Surrogate-model predictions

monoclinic HfO2, In_Hf substitution paired with a potassium atom at an interstitial site
functional: ML-estimated HSE06
remark: shallow levels aren't counted
transition level above valence band (0/-2): 5.55 eV